Estimated by a model fitted to DFT

Formula & Symmetry & System & Theory & Remark & Result \\
\hline
polar orthorhombic HfO2 & - & interstitial Mn in the +2 charge state & ML-predicted r2SCAN & - & energy barrier for diffusion (excluding formation) 2.79 eV \\
bixbyite In2O3 & - & Be_In-Te_O pair & surrogate HSE06 & - & binding energy (positive if they attract) (Be_In(+1) + Te_O(+4) → Be_In–Te_O(+5)) 4.09 eV \\
ZrSiO4 & I41/amd & Y at a site normally held by Zr directly beside one Ni atom in place of a host Si atom & ML-predicted HSE06 & shallow levels aren't counted & transition level above valence band (-1/-2) 2.38 eV \\
ZnO & - & 0 state of diffusing C interstitials, wurtzite & surrogate HSE06 & - & energy barrier for diffusion (excluding formation) 1.72 eV \\
zinc-blende InP & - & 1NN complex of Ta on the In sublattice with substitutional Ta on the In site & ML-predicted HSE06 & - & binding energy of the pair in charge state +2 0.21 eV \\
cubic GaAs & - & extra, interstitial hydrogen atom beside substitutional niobium on the gallium sublattice & ML-predicted HSE06 & shallow levels aren't counted & 0/-1 thermodynamic level (from VBM) 1.11 eV \\
4H-SiC & - & C at an interstitial site adjacent to substitutional Li on the Si site & estimated HSE06 & - & binding energy for E_F pinned at the conduction band's bottom 0.36 eV \\
β-Si3N4 & P63/m & 1NN complex of one Na atom in place of a host Si atom with one Hf atom in place of a host Si atom & surrogate HSE06 & - & binding energy of the complex formed via Hf_Si(0) + Na_Si(+1) → Hf_Si–Na_Si(+1) 0.61 eV \\
wurtzite GaN & P63mc & As atom occupying a N site paired with a Ni_i interstitial & surrogate HSE06 & shallow levels aren't counted & +1/0 charge-state transition energy above the VBM 1.89 eV \\
MgO & Fm-3m & pair made of Be in an interstitial position and vanadium in an interstitial position & ML-predicted HSE06 & shallow levels aren't counted & (2+/1+) charge transition level above the VBM 4.86 eV \\
Al2O3 & - & Au_int, q = +3, corundum & ML-estimated r2SCAN & - & diffusion barrier 2.82 eV \\
argutite (GeO2) & - & Ag on Ge's site next to Mg on Ge's site & ML-estimated HSE06 & shallow levels aren't counted & energy of the 0/-1 transition above the valence band top 0.96 eV \\